* barium scandium fluoride (BaScF₅) (P2₁2₁2₁): ML-DFT-r2SCAN ionic dielectric constant 8
* Pb2MgSe3 (P-3m1): ML-r2SCAN and r2SCAN+rVV10 ionic dielectric constant 57